Estimates for ideal, clean interfaces

At the ML-estimated r²SCAN+rVV10 level, MgPSe₃ (0001) (R3̄) deposited on InGaN₂ (010) (Pmc2₁) [wurtzite (10-10)] shows a work of interfacial separation of 0.56 J/m2.